Estimates, from a fitted model

Columns: ML-estimated Debye temperature θ_D [K]; ML-estimated hardness [HV]; ML-estimated highest optical phonon frequency [cm⁻¹]
Co0.9Cu0.1S2, 450, 765, 428
V2In, 395, 378, 299
Y3Fe, 231, 195, 181
ordered In0.5Al0.5Pd2, 275, 558, 282
TiGe, 473, 856, 335
SrAgAu, 174, 201, 151
GdAl4 (Imma, no. 74), 386, 386, 364
Cs3AsSe3, 120, 69, 253
NiSb3, 239, 426, 230
La3Si4Pt4, 257, 632, 342
Rh3Cu5, 363, 206, 248
LuAsNi, 306, 634, 217
Nb0.7Hf0.3, 193, 275, 213
SrReSi, 244, 566, 388
CeIr2C2 (Fddd, no. 70), 281, 1008, 908
LuCu4Bi, 230, 324, 225